Properties predicted by machine learning for possibly hypothetical materials (not simulated directly).

According to an ML model of a dielectric-dependent hybrid+SOC, BaZrO3/K0.5Na0.5SbO3 on SrZr0.25Ti0.75O3(001) (remark: this method failed a lab check) has a VBM of the first layer relative to the second layer of 0.27 eV.
At the ML model of a dielectric-dependent hybrid+SOC level, KSbO3/LaAl0.5Y0.5O3 on KNbO3(001) (remark: this method failed a lab check) shows a VBM of the first layer relative to the second layer of -0.32 eV.
At the ML model of a dielectric-dependent hybrid+SOC level, Sr0.5Pb0.5SnO3/Sr0.5Pb0.5HfO3 on La0.5Bi0.5Ga0.25Sc0.75O3(001) (remark: this method failed a lab check) shows a VBM of the first layer relative to the second layer of -0.33 eV.
According to an ML model of a dielectric-dependent hybrid+SOC, β-AlGaO3/β-Al1.5Ga0.5O3 on β-Ga2O3(−201) (remark: this method failed a lab check) has a VBM of the first layer relative to the second layer of 0.18 eV.
According to an ML model of a dielectric-dependent hybrid+SOC, K0.5Ag0.5TaO3/Ba0.5Pb0.5Hf0.25Sn0.75O3 on Ba0.5Pb0.5SnO3(001) (remark: this method failed a lab check) has a VBM of the first layer relative to the second layer of 0.12 eV.
At the ML model of a dielectric-dependent hybrid+SOC level, β-AlGaO3/β-Al1.5In0.5O3 on β-In0.25Ga1.75O3(001) (remark: this method failed a lab check) shows a VBM of the first layer relative to the second layer of 0.21 eV.
According to an ML model of a dielectric-dependent hybrid+SOC, SrTiO3/K0.5Ag0.5NbO3 on KNbO3(001) (remark: this method failed a lab check) has a VBM of the first layer relative to the second layer of -0.11 eV.
According to an ML model of a dielectric-dependent hybrid+SOC, β-Al1.25In0.25Ga0.5O3/β-Al1.25In0.5Ga0.25O3 on β-Ga2O3(010) (remark: this method failed a lab check) has a VBM of the first layer relative to the second layer of 0.01 eV.